Estimates from a network trained on simulations for real and hypothetical materials.

With ML-r2SCAN, we obtain for iron-zinc-zirconium amorphous alloy (73 at.% Fe, 17 at.% Zn and 10 at.% Zr) (remark: a learned potential made the glass; the modulus is about 15% above a fully relaxed glass's) a Young's modulus of 120 GPa.
With ML-r2SCAN+rVV10, we obtain for the (111) surface of K2S11 (C2) (from the bulk band edges) an IP of 5.07 eV.
Calculations on rhombohedral AuLa<sub>4</sub>Y<sub>3</sub>S<sub>8</sub> (R-3m) with ML-r2SCAN yield a heat of formation of -2.23 eV per atom.
With ML-r2SCAN, we obtain for orthorhombic HfTi<sub>2</sub>Ga (Cmcm) a r2SCAN plasma frequency of 2.45 eV.
Calculations on In<sub>x</sub>Ga<sub>1−x</sub>P (x = 0.3125)/Al<sub>0.25</sub>Ga<sub>0.75</sub>As<sub>0.625</sub>Sb<sub>0.375</sub>, coherently strained to (001)-oriented GaAs with ML-HSE06+SOC (remark: this method failed a lab check) yield a CBO (Al<sub>0.25</sub>Ga<sub>0.75</sub>As<sub>0.625</sub>Sb<sub>0.375</sub> − In<sub>0.3125</sub>Ga<sub>0.6875</sub>P) of 0.05 eV.
With ML-r2SCAN+D4, we obtain for the monoclinic Ca<sub>2</sub>Hf<sub>4</sub>WS<sub>3</sub>O<sub>11</sub> (110) surface (C2/c) a surface formation energy of 1.03 J/m².
Calculations on PdSb<sub>2</sub>(100) [Pa-3] on top of PaAs<sub>2</sub>(001) [P4/nmm] with ML-r2SCAN+rVV10 (remark: this method failed a lab check) yield a work of separation (WoS) of 0.94 J/m².
Calculations on CdZnTe<sub>2</sub>(100) [P-4m2] [zincblende (110)] on top of WC(10-11) [P-6m2] with ML-r2SCAN+rVV10 (remark: this method failed a lab check) yield a work of separation (WoS) of 1.78 J/m².
With ML-r2SCANh, we obtain for Vac<sub>Se</sub><sup>0</sup> in trigonal AgGeSbSe<sub>3</sub> (P3<sub>1</sub>) (Se-rich) an E<sub>form</sub> of 1.57 eV.
Calculations on TbScTe2Se2 (P-1) (temperature: 300) with ML-r2SCAN yield a r2SCAN-BTE orientationally averaged lattice thermal conductivity at room temperature in the isotopically pure limit of 1.03 W m⁻¹ K⁻¹.
With an ML model of a learned potential, we obtain for a-Si<sub>35.4</sub>Al<sub>1.1</sub>O<sub>45.7</sub>N<sub>17.8</sub> a ρ of 2.52 g/cm^3.
Calculations on orthorhombic yttrium pentaborate (Amm2) (at 300 K) with ML-r2SCAN yield a monoisotopic lattice thermal conductivity of 4.8 W m⁻¹ K⁻¹.
With ML-r2SCAN, we obtain for Sm5Ir3 (P4/ncc) a heat of formation of -0.79 eV per atom.
With ML-r2SCAN with HSE06 band edges, we obtain for a ScZn<sub>12</sub>/AlGaN<sub>2</sub>(10-10) Schottky junction (remark: this method failed a lab check) a Φ<sub>Bn</sub> of 1.87 eV.
Calculations on orthorhombic Fe<sub>4</sub>Zn<sub>2</sub>N (Cmmm) with ML-HSE06 yield a predicted electronic band gap of 0.00 eV.
Calculations on Ru<sub>Se</sub> in orthorhombic MgCd<sub>2</sub>Se<sub>2</sub>S (Cmc2<sub>1</sub>) with ML-HSE06 (remark: further charges may be stable) yield an ε(0/1-) − E<sub>v</sub> of 1.74 eV.
Calculations on YPt3 (P2) with ML-r2SCAN+rVV10 yield a B<sub>0</sub> of 193 GPa.
Calculations on rhombohedral AlGa<sub>3</sub>(BO<sub>3</sub>)<sub>4</sub> (R32) (at 300 K) with ML-r2SCAN yield a monoisotopic lattice thermal conductivity of 11.5 W m⁻¹ K⁻¹.
Calculations on hexagonal Sc<sub>2</sub>(SO<sub>3</sub>)<sub>3</sub> (P6<sub>3</sub>/m) (at 300 K) with ML-r2SCAN yield a monoisotopic lattice thermal conductivity of 1.22 W m⁻¹ K⁻¹.
Calculations on a film of Sr(111) on LaOBr(001) with ML-r2SCAN+rVV10 with HSE06 band edges yield a Φ<sub>Bn</sub> of 0.42 eV.
With ML-r2SCAN+D4, we obtain for the orthorhombic La<sub>3</sub>GaC<sub>3</sub> (100) surface (Pnma) an electron work function of 2.51 eV.
With ML-r2SCAN+rVV10, we obtain for the cubic Zr<sub>3</sub>Ru<sub>4</sub>Bi (411) surface (Im-3m) a surface formation energy of 2.04 J/m².
With ML-r2SCAN+rVV10, we obtain for the tetragonal HfW<sub>7</sub> (111) surface (P4/mmm) an electron work function of 4.40 eV.
Calculations on the trigonal Sc<sub>9</sub>Si<sub>2</sub>N<sub>8</sub> (10-13) surface (P-3m1) with ML-r2SCAN yield an electron work function of 2.87 eV.